{"formula": "amorphous Ta69Ti25Nb6 oxide", "xc": "ML-DFT-r2SCAN", "remark": "a learned potential made the glass", "static relative permittivity ε_r": 22}
{"formula": "non-crystalline Si–Al–O (23.6 at.% Si, 11.6 at.% Al and 64.7 at.% O)", "xc": "ML-DFT-r2SCAN", "remark": "a learned potential made the glass", "static relative permittivity ε_r": 4.7}